Estimated by a model fitted to DFT

Fm-3m TaC(100) on P-6m2 TaN(10-10) by estimated r²SCAN+rVV10 -> ideal work of separation (W_sep) 1.47 J m⁻²
Im-3m Mo(110) on Pnna BiNbO4(010) by estimated r²SCAN+rVV10 (remark: this method failed a lab check: work of separation) -> ideal work of separation (W_sep) 1.51 J m⁻²
Pbcn Mo2C(101) on Fm-3m HgF2(111) by estimated r²SCAN+rVV10 (remark: this method failed a lab check: work of separation) -> ideal work of separation (W_sep) 3.82 J m⁻²
PdAs₂(111)/rhombohedral Al₂O₃(0001) by estimated r²SCAN+rVV10 (remark: this method failed a lab check: work of separation) -> ideal work of separation (W_sep) 0.89 J m⁻²
P63mc ZnO(11-20) on I-42d CuAlS2(101) by estimated r²SCAN+rVV10 -> ideal work of separation (W_sep) 1.2 J m⁻²
Nb₂GaC(0001)/Pt(100) by estimated r²SCAN+rVV10 -> ideal work of separation (W_sep) 6.48 J m⁻²
Ni₃Sn₄(100)/AgGaS₂(101) by estimated r²SCAN+rVV10 (remark: this method failed a lab check: work of separation) -> ideal work of separation (W_sep) 1.71 J m⁻²
Sr₃BiN(100)/B₆O(011̄2) by estimated r²SCAN+rVV10 -> ideal work of separation (W_sep) 1.92 J m⁻²
PaAs₂(001)/ZnV₂O₆(001) by estimated r²SCAN+rVV10 (remark: this method failed a lab check: work of separation) -> ideal work of separation (W_sep) 1.23 J m⁻²
AuSn(0001)/ZrCoBi(110) by estimated r²SCAN+rVV10 (remark: this method failed a lab check: work of separation) -> ideal work of separation (W_sep) 2.15 J m⁻²
Pd(110)/Th₂N₂Te(101) by estimated r²SCAN+rVV10 (remark: this method failed a lab check: work of separation) -> ideal work of separation (W_sep) 2.33 J m⁻²
V-terminated V₃Si(111) with an Al₃Sc(111) overlayer by estimated r²SCAN+rVV10 (remark: this method has passed no lab check, and failed one on pairs that react) -> separation work 3.2 J m⁻²
Ti₅Se₄(100)/SrY₂O₄(001) by estimated r²SCAN+rVV10 (remark: this method failed a lab check: work of separation) -> ideal work of separation (W_sep) 1.29 J m⁻²
P21/m ZrTe3(001) on P63/mcm Sc5Si3(10-10) by estimated r²SCAN+rVV10 -> ideal work of separation (W_sep) 1.98 J m⁻²
NiCl₂(0001)/DyCl₃(010) by estimated r²SCAN+rVV10 -> ideal work of separation (W_sep) 0.19 J m⁻²
MoP(101̄0)/CuCrO₂(11̄02) by estimated r²SCAN+rVV10 (remark: this method failed a lab check: work of separation) -> ideal work of separation (W_sep) 1.12 J m⁻²